A fitted model's guesses for materials that may not exist.

| crystal | symmetry | method | stiffness matrix element C11 [GPa] |
|---|---|---|---|
| Ni5InAs | P4/mmm, no. 123 | ML-r²SCAN | 243 |
| Sn2OF6 | Pm | ML-r²SCAN | 80 |
| LiBa3Cu5Ag | P21/m | ML-r²SCAN | 50 |
| LaTiIn6 | P4/mmm, no. 123 | ML-r²SCAN | 100 |
| La16MgCo7O32 | Cc, no. 9 | ML-r²SCAN | 201 |
| AgSbSnTe4 | I-4, no. 82 | ML-r²SCAN+rVV10 and r²SCAN | 38 |
| C26H20N2O2S4 | P-1, no. 2 | ML-r²SCAN+rVV10 | 21 |
| Ta2Bi3PO12 | Pnma, no. 62 | ML-r²SCAN | 178 |
| CoNiCu | P4/nmm, no. 129 | ML-r²SCAN | 355 |
| Hf2RhPdCu2In2 | P-4m2, no. 115 | ML-r²SCAN | 230 |
| SrMgPt2 | R-3m | ML-r²SCAN | 144 |
| Ti6ZnBi2 | P-62m | ML-r²SCAN | 180 |